# Output of a DFT surrogate (not calculations)

ML-r2SCAN+rVV10 with HSE06 band edges predicts that Te-site I (I(Te)) in barium tritelluride (BaTe3) (P-42_1m, tetragonal) (remark: further charges may be stable) has a (0/+1) thermodynamic transition level above the valence band edge of 1.0 eV. ML-DD-RSH-CAM predicts that interstitial Pb in PbSe2 (P-3m1) (remark: further charges may be stable) has a (0/+1) thermodynamic transition level above the valence band edge of 0.6 eV. ML-r2SCAN+rVV10 with HSE06 band edges gives an Y interstitial (Y(i)) in Y2Mn2Te5 (P1, triclinic) (remark: further charges may be stable) a (0/+1) thermodynamic transition level above the valence band edge of 1.3 eV. ML-HSE06 hybrid DFT predicts that a vacancy on the O sublattice (V(O)) in Y2OSe2 (P2_1/c, monoclinic) (remark: further charges may be stable) has a (0/+1) thermodynamic transition level above the valence band edge of 2.2 eV. ML-HSE06 hybrid DFT gives Al-site Co (Co(Al)) in dmitryivanovite (monocalcium aluminate) (remark: further charges may be stable) a (0/+1) thermodynamic transition level above the valence band edge of 1.2 eV. ML-r2SCAN with HSE06 band edges predicts that a vacancy on the O sublattice (V(O)) in KCrAs2O7 (P-1, triclinic) (remark: further charges may be stable) has a (0/+1) thermodynamic transition level above the valence band edge of 1.3 eV. ML-r2SCAN with HSE06 band edges gives N vacancy in Tl2CS5N8 (P-1) (remark: further charges may be stable) a (0/+1) thermodynamic transition level above the valence band edge of 1.4 eV. ML-r2SCAN with HSE06 band edges gives a Nb interstitial (Nb(i)) in strontium metaniobate (SrNb2O6) (C2/m, monoclinic) (remark: further charges may be stable) a (0/+1) thermodynamic transition level above the valence band edge of 4.2 eV. ML-HSE06 hybrid DFT gives Sn-site vanadium in TiSn3O8 (Immm, orthorhombic) (remark: further charges may be stable) a (0/+1) thermodynamic transition level above the valence band edge of 1.3 eV. ML-HSE06 hybrid DFT predicts that a F interstitial (F(i)) in BaLa2NbN4F (I4/mcm, tetragonal) (remark: further charges may be stable) has a (0/+1) thermodynamic transition level above the valence band edge of 0.4 eV. ML-r2SCAN+rVV10 with HSE06 band edges predicts that As-site Nb (Nb(As)) in Sr3As14 (P2_1/c, monoclinic) (remark: further charges may be stable) has a (0/+1) thermodynamic transition level above the valence band edge of 0.8 eV. ML-HSE06 hybrid DFT gives La-site Zr (Zr(La)) in BaLa2O4 (Fd-3m, cubic) (remark: further charges may be stable) a (0/+1) thermodynamic transition level above the valence band edge of 4.7 eV. ML-r2SCAN with HSE06 band edges gives Y-site Cr (Cr(Y)) in Y4Ti2O7S3 (I4_1/amd, tetragonal) (remark: further charges may be stable) a (0/+1) thermodynamic transition level above the valence band edge of 0.6 eV. ML-r2SCAN with HSE06 band edges gives a vacancy on the O sublattice (V(O)) in barium sulfate (BaSO4) (F-43m, cubic) (remark: further charges may be stable) a (0/+1) thermodynamic transition level above the valence band edge of 1.6 eV. ML-r2SCAN with HSE06 band edges predicts that S-site F (F(S)) in Co2Ge3S3 (R-3, rhombohedral) (remark: further charges may be stable) has a (0/+1) thermodynamic transition level above the valence band edge of 0.9 eV. ML-DD-RSH-CAM predicts that a vacancy on the O sublattice (V(O)) in polar orthorhombic zirconia (remark: further charges may be stable) has a (0/+1) thermodynamic transition level above the valence band edge of 4.8 eV.